These calculated values have been blurred a little, so none is exact.

In the case of interstitial fluorine at the interface of germanium grown on (110)-oriented silicon (at a coverage of 1.59 × 10¹⁴ atoms cm⁻²), the solute energy difference (germanium interior minus silicon interior) from approximate r²SCAN is 0.02 eV.
We consider the C$_{N}$-Al$_{Si}$ complex in beta-trisilicon tetranitride, for which the approximate PBE0 binding energy E$_b$ for (Al$_{Si}$–C$_{N}$)$^{0}$ formed from Al$_{Si}^{-1}$ + C$_{N}^{+1}$ (energy released on pairing) is 0.72 eV.
For the binding energy E$_b$ for (N$_{O}$–Na$_{Zn}$)$^{-1}$ formed from N$_{O}^{0}$ + Na$_{Zn}^{-1}$ (energy released on pairing) of the Na$_{Zn}$-N$_{O}$ complex in zinc monoxide (remark: a level of Na_Zn may be missing), approximate HSE yields 0.60 eV.
Method: approximate r²SCAN; property: most negative segregation energy; structure: a solid solution of vanadium in aluminum at a temperature of 850 K; value: -0.45 eV.
The approximate r2SCAN+rVV10 prediction for the interface separation energy of Fm-3m Pd(111) on P63/mmc MoSe2(0001) (remark: this method failed a lab check: work of separation) is about 1.51 J m-2.
Density functional theory with approximate HSE06+SOC puts the segregation energy relative to the bulk for arsenic replacing silicon at site 1 (surrounded by 1 Ti and 4 Si) in atomic plane 2 of sample 11 of an amorphous Ti$_{0.50}$Si$_{0.50}$ contact on silicon at about -0.50 eV.
The entry for the H$_{i}$-H$_{i}$ complex in zinc-blende ZnS records the approximate r²SCAN binding energy E$_b$ for (H$_{i}$–H$_{i}$)$^{+2}$ formed from H$_{i}^{+1}$ + H$_{i}^{+1}$ (energy released on pairing) as about -0.38 eV.
We consider Sn in place of Al or Ga at the interface of AlAs on GaAs(001) (1.56×10¹⁴ per cm²), for which the approximate r²SCAN relative energy when substituting for Al in the first AlAs atomic layer (main interface site = 0) is 0.0 eV.
Approximate r2SCAN+rVV10 with HSE06 band edges | F-43m CdS(110) on Pnma YScO3(001) | conduction band offset (film relative to the substrate) | -4.11 eV
